Machine-learning estimates (not first-principles results):

amorphous Si–Mg–Al–O (29.6 at.% Si, 3.5 at.% Mg, 1.7 at.% Al and 65.2 at.% O)
functional: ML-r²SCAN+rVV10
remark: a learned potential made the glass
formation energy per atom (E_form): -2.97 eV atom⁻¹

single-layer WS2/a-Ti0.6Zr0.4O2 interface
functional: ML-r²SCAN with hybrid band edges
remark: a learned potential made the glass; this method failed a lab check
conduction band offset (Ti0.6Zr0.4O2 relative to WS2): 0.41 eV

radium bismuth oxide (RaBiO3) (C2/m, #12), Bi–O exchange defect, charge: 0
functional: ML-r2SCAN
total energy change on exchanging the positions of two nearby atoms: 6.36 eV

Sc5NiAu2 intermetallic (Pbam, #55)
functional: ML-r2SCAN
formation energy per atom: -0.58 eV atom⁻¹

a-Al2O3 covered by crystalline W3TaN4, with 7 O/nm² at the interface
functional: ML-r2SCAN
remark: a learned potential made the glass
ideal work of separation with unrelaxed surfaces: 3.38 J/m2

Ba5Na3Sr7Ag2 intermetallic (C2/c, #15)
functional: ML-r2SCAN
room-temperature resistivity: 63 μΩ cm

Sr24WIr7O48 (P1)
functional: ML-r2SCAN
predicted electronic band gap: 0.36 eV

W2IrAl2 intermetallic (I4/mmm, #139)
functional: ML-r2SCAN
formation energy per atom: -0.40 eV atom⁻¹

Mg5Ga5SbP4S5 (Pmm2)
functional: ML-r2SCAN
formation energy per atom: -0.95 eV atom⁻¹

Na on GaN(0001)
functional: ML-r²SCAN with HSE06 band edges
remark: this method failed a lab check
φ_Bn: 0.36 eV

ScAl intermetallic (P4, #75), neutral missing Sc atom, Sc-rich
functional: ML-r2SCAN
E_f: 1.73 eV

a-SiO2/(Gd,Sr)O_x/a-HfO2 (Gd:Sr = 75:25 in the interlayer)
functional: ML-r2SCAN
remark: a learned potential made the glass; this method failed a lab check; the HfO2 is largely crystalline
change in threshold voltage: -0.671 V

barium copper phosphide (Ba2Cu5P4) (C2/m, #12)
functional: ML-r2SCAN
shear modulus of elasticity: 37.1 GPa

Ti(SeO3)2 (P21/c, #14), H interstitial
functional: ML-HSE06
remark: further charges may be stable
(+/0) level relative to the valence band maximum: 3.41 eV

potassium strontium tin phosphide (K4Sr2SnP4) (Cc, #9), neutral missing K atom, K-rich
functional: ML-r²SCAN+rVV10
E_f: 1.69 eV

(C4H4N2)(C2Br2) (P-1, #2)
functional: ML-r2SCAN
r2SCAN electronic dielectric constant: 3.15